Machine-learning estimates, not calculations

Formula  Symmetry  System  Method  Remark  Result
zinc-blende GaAs  F-43m  Sb on Ga's site next to a vacancy of Ga  ML-predicted HSE  -  association energy for EF at the VBM (energy cost of separating the pair) 0.6 eV
GaN  -  defect pair of interstitial beryllium and a substitutional arsenic impurity at the gallium site  estimated HSE  -  association energy for neutral defects (energy cost of separating the pair) 1.45 eV
bulk 2H-MoS2  P63/mmc  migration of the ruthenium interstitial, 2+ charge state  ML-predicted r²SCAN  -  migration barrier 1.3 eV
m-ZrO2  -  defect pair of a substitutional iodine impurity at the oxygen site and a substitutional gallium impurity at the zirconium site  ML-predicted HSE  -  association energy for Ga_Zr (q = 0) + I_O (q = +2) ⇌ (Ga_Zr-I_O) (q = +2) (energy cost of separating the pair) 2.16 eV
CuAu-I ordered In0.5Ga0.5As  P-4m2  defect pair of a substitutional zirconium impurity at the gallium site and antisite indium on the arsenic sublattice, chemically ordered alloy  ML-estimated HSE  shallow levels aren't counted  (0/+1) charge transition level above the VBM 0.16 eV
β-Si3N4  P63/m  migration of the zinc interstitial, neutral charge state  surrogate r²SCAN  -  migration barrier 0.12 eV
InP  -  defect pair of a substitutional sulfur impurity at the phosphorus site and a substitutional chlorine impurity at the phosphorus site  ML-predicted HSE  -  association energy for Cl_P (q = 0) + S_P (q = +1) ⇌ (Cl_P-S_P) (q = +1) (energy cost of separating the pair) 0.22 eV
m-HfO2  -  defect pair of a substitutional silicon impurity at the oxygen site and a substitutional potassium impurity at the hafnium site  estimated HSE  -  association energy for K_Hf (q = -3) + Si_O (q = +2) ⇌ (K_Hf-Si_O) (q = -1) (energy cost of separating the pair) 3.05 eV
rutile GeO2  P42/mnm  defect pair of a substitutional gallium impurity at the oxygen site and a substitutional gallium impurity at the germanium site  estimated HSE  shallow levels aren't counted  (+2/+4) charge transition level above the VBM 1.38 eV
cubic Sc2O3  Ia-3  defect pair of a substitutional tungsten impurity at the scandium site and a substitutional aluminum impurity at the scandium site  surrogate HSE  -  association energy for Al_Sc (q = 0) + W_Sc (q = -2) ⇌ (Al_Sc-W_Sc) (q = -2) (energy cost of separating the pair) 0.28 eV
CaF2  Fm-3m  Nb migration by the vacancy mechanism, fluorite-type, on Ca's site, paired with a vacancy of Ca, charge -1  estimated HSE  -  migration barrier 2.77 eV
diamond cubic Si  Fd-3m  Hf on Si's site next to Pd on Si's site  estimated HSE  -  association energy for neutral defects (energy cost of separating the pair) 0.56 eV
AlN  -  defect pair of a substitutional silicon impurity at the aluminum site and a substitutional arsenic impurity at the nitrogen site  ML-HSE  -  association energy for As_N (q = 0) + Si_Al (q = -1) ⇌ (As_N-Si_Al) (q = -1) (energy cost of separating the pair) 1.28 eV
3C-SiC  F-43m  defect pair of interstitial chlorine and interstitial beryllium  ML-predicted HSE  -  association energy for Be_i (q = +2) + Cl_i (q = +1) ⇌ (Be_i-Cl_i) (q = +3) (energy cost of separating the pair) -0.33 eV
ordered Hf0.5Zr0.5O2  Pc  defect pair of interstitial hydrogen and a substitutional calcium impurity at the zirconium site, chemically ordered alloy  ML-estimated HSE  shallow levels aren't counted  (-3/-1) charge transition level above the VBM 4.23 eV
monoclinic Ga2O3  -  defect pair of interstitial carbon and a substitutional germanium impurity at the gallium site  ML-estimated HSE  -  association energy for EF at the CBM (energy cost of separating the pair) 0.18 eV
α-quartz SiO2  P3221  P on O's site next to interstitial Be  surrogate HSE  -  association energy for neutral defects (energy cost of separating the pair) 2.32 eV
α-Al2O3  -  defect pair of interstitial hydrogen and a substitutional beryllium impurity at the aluminum site  ML-predicted HSE  -  association energy for Be_Al (q = 0) + H_i (q = +1) ⇌ (Be_Al-H_i) (q = +1) (energy cost of separating the pair) 0.68 eV
MgO  Fm-3m  P migration by the vacancy mechanism, rock-salt, on O's site, paired with a vacancy of O, charge 0  estimated r²SCAN  -  migration barrier 4.05 eV
zinc-blende ZnS  F-43m  Ag on Zn's site next to Mn on Zn's site  estimated HSE  -  association energy for EF at midgap (energy cost of separating the pair) 0.13 eV
wurtzite BeO  P63mc  migration of the germanium interstitial, 2+ charge state  surrogate HSE  -  migration barrier 1.35 eV
hafnon (HfSiO4)  -  defect pair of interstitial iron and a substitutional lanthanum impurity at the silicon site  ML-HSE  shallow levels aren't counted  (+1/+2) charge transition level above the VBM 2.19 eV
C-type Y2O3  -  defect pair of interstitial iron and antisite oxygen on the yttrium sublattice  ML-predicted HSE  shallow levels aren't counted  (+1/+2) charge transition level above the VBM 1.95 eV
rutile TiO2  P42/mnm  migration of the arsenic interstitial, 1+ charge state  ML-predicted HSE  -  migration barrier 0.9 eV
2H-WS2  P63/mmc  Al on W's site next to Ta on W's site  surrogate HSE  shallow levels aren't counted  (-4/-3) charge transition level above the VBM 1.5 eV
ceria (CeO2)  Fm-3m  defect pair of an oxygen interstitial and a substitutional sodium impurity at the cerium site  surrogate HSE  shallow levels aren't counted  (-5/-3) charge transition level above the VBM 2.89 eV
A-type La2O3  -  defect pair of interstitial vanadium and a substitutional silicon impurity at the lanthanum site  estimated HSE  -  association energy for Si_La (q = -1) + vanadium_i (q = -1) ⇌ (Si_La-vanadium_i) (q = -2) (energy cost of separating the pair) 1.5 eV
C  Fd-3m  defect pair of interstitial manganese and substitutional chlorine  ML-estimated HSE  -  association energy for Cl_C (q = +2) + Mn_i (q = +2) ⇌ (Cl_C-Mn_i) (q = +4) (energy cost of separating the pair) -1.95 eV
2H-WSe2  P63/mmc  La on W's site next to Ta on W's site  surrogate HSE  -  association energy for La_W (q = +1) + Ta_W (q = -1) ⇌ (La_W-Ta_W) (q = 0) (energy cost of separating the pair) 0.65 eV
InGaZnO4  P2/m  Sb on Zn's site next to a vacancy of In, an ordered alloy  ML-predicted HSE  -  association energy for Sb_Zn (q = +3) + v_In (q = -2) ⇌ (Sb_Zn-v_In) (q = +1) (energy cost of separating the pair) 2.41 eV
Si2N2O  Cmc21  Ge on Si's site next to interstitial F  ML-HSE  -  association energy for Ge_Si (q = 0) + F_i (q = +1) ⇌ (Ge_Si-F_i) (q = +1) (energy cost of separating the pair) 0.17 eV
diamond-cubic Ge  Fd-3m  interstitial C next to interstitial Cl  ML-predicted HSE  -  association energy for C_i (q = 0) + Cl_i (q = +1) ⇌ (C_i-Cl_i) (q = +1) (energy cost of separating the pair) 1.33 eV